Surrogate-model predictions

{"formula": "P63mc Ru7B3(10-10) on Pnma Co2Si(001)", "xc": "ML-r2SCAN+rVV10", "work of separation [J/m²]": 5.26}
{"formula": "cubic Rb2Te(110) covered by hexagonal InN(10-10)", "xc": "ML-r2SCAN+rVV10", "work of separation [J/m²]": 0.97}
{"formula": "cubic CsHgF3(100) covered by cubic TiRu(100)", "xc": "ML-r2SCAN+rVV10", "remark": "this method failed a lab check: work of separation", "work of separation [J/m²]": 4.9}
{"formula": "ferroelectric orthorhombic ZrO2(100) covered by monoclinic Ta6S(100)", "xc": "ML-r2SCAN+rVV10", "remark": "this method failed a lab check: work of separation", "work of separation [J/m²]": 2.26}
{"formula": "R-3m Bi(0001) on F-43m BeTe(111)B", "xc": "ML-r2SCAN+rVV10", "remark": "this method failed a lab check: work of separation", "work of separation [J/m²]": 0.3}
{"formula": "B2 YAg(100) covered by tetragonal Zr3Te(110)", "xc": "ML-r2SCAN+rVV10", "work of separation [J/m²]": 2.69}
{"formula": "rhombohedral Ti5Al2C3(0001) covered by tetragonal NbAs(101)", "xc": "ML-r2SCAN+rVV10", "work of separation [J/m²]": 3.68}
{"formula": "Mo(110) on Ta2O5(111) (B-type pentoxide structure)", "xc": "ML-r2SCAN+rVV10", "remark": "this method failed a lab check: a work of adhesion's change between two substrates", "work of separation [J/m²]": 1.88}
{"formula": "Pm-3m Ni3Ge(100) on Cmcm CaTi2O4(001)", "xc": "ML-r2SCAN+rVV10", "work of separation [J/m²]": 2.64}
{"formula": "cubic SrS(100) covered by CsCl-type LiTl(100)", "xc": "ML-r2SCAN+rVV10", "remark": "this method failed a lab check: work of separation", "work of separation [J/m²]": 0.61}
{"formula": "body-centered tetragonal In(110) covered by tetragonal MoO2(101)", "xc": "ML-r2SCAN+rVV10", "work of separation [J/m²]": 1.14}
{"formula": "cubic LaCd(100) covered by rutile IrO2(110)", "xc": "ML-r2SCAN+rVV10", "work of separation [J/m²]": 4.93}
{"formula": "Mg(0001) in contact with TiSi2(111) (C54 structure)", "xc": "ML-r2SCAN+rVV10", "remark": "this method has passed no lab check, and failed one on pairs that react", "work of separation [J/m²]": 1.45}
{"formula": "Im-3m Ta(110) on C2/m TaAs2(20-1)", "xc": "ML-r2SCAN+rVV10", "work of separation [J/m²]": 4.61}
{"formula": "cubic YIr2(111) covered by cubic TbHg(111)", "xc": "ML-r2SCAN+rVV10", "work of separation [J/m²]": 4.28}
{"formula": "bcc Mo(111) covered by β′-NbRu(111)", "xc": "ML-r2SCAN+rVV10", "work of separation [J/m²]": 6.5}